Machine-learning estimates for materials that may not exist

## Ag2CoHfS4 (space group I-42m), temp. 300 K
ML-r²SCAN results
heat-capacity-weighted anharmonic phonon linewidth as a percentage of frequency: 5.10